AgAlSe2(110) (I-42d) with a TaN(10-10) (P-62m) overlayer; ML-r2SCAN+rVV10 (remark: this method failed a lab check); work of separation: 2.15 J/m²
CsPrS2 (R-3m); ML-HSE (remark: 4f levels left out); predicted band gap: 2.98 eV
La3ScS6 (R-3, rhombohedral); an ML model of a calculation of effective masses (r2SCAN on HSE06's structure, without spin-orbit coupling); mean hole mass: 2.25 mₑ
Na2MgSi5O12 clinopyroxene, vanadium at the magnesium position; ML-HSE (remark: further charges may be stable); transition level above valence band (0/-1): 6.07 eV
Ba3Ga2Se6(210) surface (F-43m, cubic), from the bulk band edges; ML-r2SCAN+rVV10; ionization energy: 4.98 eV
NaBaTiNbO6(110) surface (F-43m, cubic); ML-r²SCAN; surface energy: 1.11 J/m²
Sc6Rh2Mg (Immm, orthorhombic); ML-r²SCAN; plasma frequency: 1.58 eV
ZnS(111)B (F-43m) with a Bi(01-12) (R-3m) overlayer, lattice match 2; ML-r2SCAN+rVV10 (remark: this method failed a lab check); work of separation: 0.49 J/m²